amorphous Al52Si48 oxide; ML-DFT (r2SCAN) (remark: a learned potential made the glass); static dielectric constant 5.79